Neither calculated nor measured, every value below is a machine-learned model's estimate of what the named method would find. Some random noise has been added.

The binding energy of the complex (positive if bound) for neutral defects that ML-predicted HSE06 hybrid DFT assigns to interstitial N next to interstitial Pt in 3C-SiC (F-43m) is 2.7 eV.
For a system consisting of an interstitial platinum atom attached to a vacancy decorated with one C on adjacent substitutional sites in diamond cubic Si, the ML-predicted HSE06 hybrid DFT attachment energy (one extra neutral interstitial joining a neutral cluster, positive if bound) is 5.13 eV.
Entry for Ni (001)/Ga2O3 (010) (β-gallia type) with fluorine at 7.3 atoms per nm² between film and substrate (remark: not checked against measurements): ML-predicted r2SCAN meta-GGA relaxed work of adhesion = 1.1 J m⁻².
Entry for an interface between ZrC and Ge (110) containing indium occupying one Ge site (remark: an idealized interface): ML-predicted r2SCAN meta-GGA interface segregation energy (referenced to the dopant inside the semiconductor, negative if the best interface site attracts it) = about -1.1 eV.
ML-predicted HSE06 hybrid DFT predicts the incremental interstitial binding energy for an interstitial oxygen atom held at a monovacancy with one B substituted in its first shell in Si-I (remark: all defects neutral) to be 2.4 eV.
Modelling one palladium atom in an interstitial position at the interface between TiCu2Al and Si (110) (remark: an idealized interface) with ML-predicted r2SCAN meta-GGA, one finds that the solute segregation energy (energy with the dopant at its preferred interface site less that with it in the semiconductor) is -1.7 eV.
ML-predicted HSE06 hybrid DFT binding energy (positive if they attract) (between neutral defects) for a pair made of the O vacancy and a Li interstitial defect (V_O–Li_i) in cuprite (Cu2O): 1.15 eV.
Next is an interface between Hf0.9Si0.1O1.45N0.36 and SiGe (001) containing an extra oxygen atom between lattice sites (remark: an idealized interface; a learned potential made the glass), where ML-predicted r2SCAN meta-GGA puts the segregation energy (energy change on moving the dopant from inside the semiconductor to its most stable interface site) at -0.7 eV.
